Task: estimate the ML-r2SCAN result for MnCr3Ta4 (#123).
Answer: bulk modulus 227 GPa

Task: estimate the ML-r2SCAN result for a dilute Ag solute in Zr (Im-3m).
Answer: solution energy relative to the elemental solute 0.10 eV

Task: estimate the ML-r2SCAN result for the (11-3) surface of YAgTe2 (P21/c).
Answer: ionization energy 5.23 eV

Q: What does ML-HSE06 + SOC give for the Al0.25In0.75As/Ga0.1875Al0.8125Sb heterojunction on a (001) GaSb substrate (remark: this method failed a lab check)?
A: The VBM of In0.75Al0.25As relative to Al0.8125Ga0.1875Sb is -0.33 eV.